Estimates for ideal, clean interfaces

{"compound": "Fd-3m SrPd2(100)/P4/nmm ZrSiS(001)", "method": "ML-predicted r2SCAN+rVV10", "work of separation [J/m2]": 1.51}
{"compound": "P63/mmc Cr2AlC(10-10) on R3m NiS(11-20)", "method": "ML-predicted r2SCAN+rVV10", "work of separation [J/m2]": 1.7}
{"compound": "Pm-3n V3Si(100)/I-42d SiO2(100)", "method": "ML-predicted r2SCAN+rVV10", "remark": "this method failed a lab check: work of separation", "work of separation [J/m2]": 2.43}
{"compound": "Pm-3m ZrRh3(111)/Pm-3m ScPt(111)", "method": "ML-predicted r2SCAN+rVV10", "work of separation [J/m2]": 3.5}
{"compound": "Ni(001)/Si2N2O(010) (sinoite type) interface", "method": "ML-predicted r2SCAN+rVV10", "remark": "this method failed its lab check", "work of separation [J/m2]": 2.63}
{"compound": "P63/mmc Co(0001)/Pbam Ti9Se2(010)", "method": "ML-predicted r2SCAN+rVV10", "work of separation [J/m2]": 3.21}
{"compound": "Pm-3m HfRu(110)/P4/mmm MnIr(101)", "method": "ML-predicted r2SCAN+rVV10", "work of separation [J/m2]": 4.38}
{"compound": "R-3m Sr2NI(10-11)/P-3m1 HfS2(0001)", "method": "ML-predicted r2SCAN+rVV10", "work of separation [J/m2]": 0.26}
{"compound": "CuAu(101)/TaN-terminated TaN(10−11) (tungsten carbide structure) interface", "method": "ML-predicted r2SCAN+rVV10", "remark": "this method has passed no lab check, and failed one on pairs that react", "work of separation [J/m2]": 2.4}
{"compound": "Pnnm CaCl2(100)/I-42d MgSiAs2(001)", "method": "ML-predicted r2SCAN+rVV10", "work of separation [J/m2]": 0.64}
{"compound": "Pm-3m ErMg(111)/P63mc PbI2(0001)", "method": "ML-predicted r2SCAN+rVV10", "remark": "this method failed a lab check: work of separation", "work of separation [J/m2]": 1.48}
{"compound": "Pm-3m Ni3Si(100)/Fm-3m ScAs(100)", "method": "ML-predicted r2SCAN+rVV10", "work of separation [J/m2]": 3.07}
{"compound": "Pmn21 Cu3PSe4(010) on P-3m1 Nd2O3(0001)", "method": "ML-predicted r2SCAN+rVV10", "work of separation [J/m2]": 0.65}
{"compound": "Fm-3m Pt(111) on I4/mmm In(101)", "method": "ML-predicted r2SCAN+rVV10", "work of separation [J/m2]": 3.21}
{"compound": "Pm-3m TiTc(110)/P42/mnm TiO2(110)", "method": "ML-predicted r2SCAN+rVV10", "remark": "this method failed a lab check: work of separation", "work of separation [J/m2]": 2.28}
{"compound": "P42/n Zr3Ge(100) on Fd-3m ZrMo2(100)", "method": "ML-predicted r2SCAN+rVV10", "work of separation [J/m2]": 4.2}